Predictions of a model fitted to DFT for known or invented materials (not first-principles results).

When non-crystalline As<sub>54</sub>Se<sub>35</sub>In<sub>11</sub> is calculated with ML-r²SCAN with HSE06's shift (remark: a learned potential made the glass; this method failed a lab check), the estimated Tauc bandgap E<sub>g</sub> is 1.08 eV.